# Predictions of a model fitted to DFT for known or invented materials (not simulated directly)

1. ZnAg$_2$IBr$_3$ in #121: ML-r2SCAN ε$_∞$ 3.94
2. Ba$_2$SrSnS$_4$ in #55: ML-r2SCAN ε$_∞$ 5.73